| Compound | Functional | Remark | Rigid work of separation [J/m2] |
|---|---|---|---|
| largely disordered Hf3La on amorphous SiO2 | ML-r2SCAN | a learned potential made the glass | 3.50 |
| film of crystalline Ta3RuC4 on a-ZrO2 | ML-r2SCAN | a learned potential made the glass | 1.91 |
| largely disordered Sc on amorphous Al2O3 | ML-r2SCAN | a learned potential made the glass | 4.78 |
| film of Au3Ba on a-Al2O3 | ML-r2SCAN | a learned potential made the glass | 1.22 |
| film of Ag3Sb on a-HfO2 | ML-r2SCAN | a learned potential made the glass | 0.44 |
| film of crystalline Au3V on a-SiO2 | ML-r2SCAN | a learned potential made the glass | 0.44 |
| film of Hf3Rh on a-SiO2 | ML-r2SCAN | a learned potential made the glass | 2.97 |
| film of Ba3Ni on a-Al2O3 | ML-r2SCAN | a learned potential made the glass | 2.21 |
| film of largely disordered CrMg on a-Al2O3 | ML-r2SCAN | a learned potential made the glass | 2.57 |
| film of Au3Tl on a-SiO2 | ML-r2SCAN | a learned potential made the glass | 0.10 |
| film of crystalline NiW on a-HfO2, with 4.5 O/nm² at the interface | ML-r2SCAN | a learned potential made the glass | 2.95 |
| film of Ca3Ir on a-HfO2, with 4.5 O/nm² at the interface | ML-r2SCAN | a learned potential made the glass | 3.02 |
| crystalline IrW on amorphous Al2O3 with 4.5 O/nm² between them | ML-r2SCAN | a learned potential made the glass | 2.14 |
| film of Cd3Pb on a-HfO2 | ML-r2SCAN | a learned potential made the glass | 0.44 |
| film of ZrV on a-HfSiO4, with 2 O/nm² at the interface | ML-r2SCAN | a learned potential made the glass | 2.57 |
| film of crystalline MoTa on a-SiO2 | ML-r2SCAN | a learned potential made the glass | 2.08 |
| film of crystalline VWC2 on a-ZrO2, with 7 O/nm² at the interface | ML-r2SCAN | a learned potential made the glass | 2.89 |
| film of crystalline WZn on a-Al2O3, with 2 O/nm² at the interface | ML-r2SCAN | a learned potential made the glass | 2.25 |
| crystalline NiW on amorphous ZrO2 | ML-r2SCAN | a learned potential made the glass | 3.09 |
| film of crystalline scandium on a-ZrO2, with 7 O/nm² at the interface | ML-r2SCAN | a learned potential made the glass | 4.16 |
| film of CoSn on a-HfSiO4, with 2 O/nm² at the interface | ML-r2SCAN | a learned potential made the glass | 0.74 |
| film of crystalline Nb3Mo on a-Al2O3, with 7 O/nm² at the interface | ML-r2SCAN | a learned potential made the glass | 2.00 |
| film of Sc3Ir on a-SiO2 | ML-r2SCAN | a learned potential made the glass | 2.94 |
| film of largely disordered PbTa on a-HfO2 | ML-r2SCAN | a learned potential made the glass | 0.88 |
| film of Ag3Ta on a-HfSiO4 | ML-r2SCAN | a learned potential made the glass | 0.40 |
| GaLu on amorphous Al2O3 | ML-r2SCAN | a learned potential made the glass | 2.82 |
| CrAu on amorphous ZrO2 | ML-r2SCAN | a learned potential made the glass | 1.58 |
| film of Hf3Sb on a-SiO2 | ML-r2SCAN | a learned potential made the glass | 1.18 |
| film of Pb3Mn on a-HfO2 | ML-r2SCAN | a learned potential made the glass | 0.26 |
| film of crystalline Ti3ZrC4 on a-HfSiO4, with 4.5 O/nm² at the interface | ML-r2SCAN | a learned potential made the glass | 2.35 |
| film of AgPt on a-HfSiO4 | ML-r2SCAN | a learned potential made the glass | 0.54 |
| Ti3Pt on amorphous Al2O3 with 2 O/nm² between them | ML-r2SCAN | a learned potential made the glass | 3.26 |